Estimated by a model fitted to DFT

Formula; Symmetry; Case; Theory; Remark; Result
SiC; -; Ca_int^+2, 3C; estimated r2SCAN; -; energy barrier for diffusion (excluding formation) 2.25 eV
diamond (C); -; nearest-neighbour pair of a single Mg atom replacing C and interstitial Cl; estimated HSE06; -; binding energy of the +1 complex 4 eV
β-Si3N4; -; Be-for-Si substitution next to vanadium in an interstitial position; ML-HSE06; -; pairing energy (energy cost of separating the pair) for Fermi energy at the conduction band edge -0.48 eV
BN; F-43m; Cr migration by the interstitial mechanism, zinc-blende, charge 0; ML-estimated r2SCAN; -; long-range migration barrier 2.08 eV
GaSb; F-43m; Lu migration by the interstitial mechanism, zinc-blende, charge +3; surrogate HSE06; -; migration barrier 1.5 eV
zinc-blende CdTe; -; complex of P substituting for Te and Sb replacing a Cd atom; ML-estimated HSE06; -; energy lowering upon pairing, P_Te(-1) + Sb_Cd(+1) → P_Te–Sb_Cd(0) 0.64 eV
monoclinic HfO₂; P2₁/c, No. 14; vanadium hopping between interstitial positions, 2+ charge state; estimated r2SCAN meta-GGA; -; migration barrier 2.93 eV
c-Si; -; Co atom at an interstitial site next to a Si atom at an interstitial site; estimated HSE06; -; binding energy in the neutral charge state 1.56 eV
2H-WSe2; -; Ca_W-Si_W complex; surrogate HSE06; -; complex binding energy, Ca_W(-1) + Si_W(-1) → Ca_W–Si_W(-2) 0.64 eV
rutile SnO2; -; Sr on Sn's site next to Zn on Sn's site; ML-estimated HSE06; -; pair binding energy (Sr_Sn(-2) + Zn_Sn(-1) → Sr_Sn–Zn_Sn(-3)) 0 eV
crystalline InGaZnO4, with Ga and Zn ordered in rows; -; complex of Ga replacing a Zn atom and a Mg atom occupying a Ga site; ML-predicted HSE06; -; binding energy at E_F = the valence band's top 0.01 eV
SiGe, ordered as zinc blende (the real alloy is random); -; one Au atom in place of a host Ge atom adjacent to substitutional C on the Si site; ML-predicted HSE06; shallow levels aren't counted; location of ε(0/-1) above the valence band edge 0.36 eV